Y3MnB7 (Cmcm)
functional: ML-r2SCAN
bulk modulus: 162 GPa

CuEuH3 (Pm-3m)
functional: ML-r2SCAN
bulk modulus: 80 GPa

AgSb2 (Cmce)
functional: ML-r2SCAN
bulk modulus: 60 GPa

NiSnSe3 (C2/m)
functional: ML-r2SCAN
bulk modulus: 20.8 GPa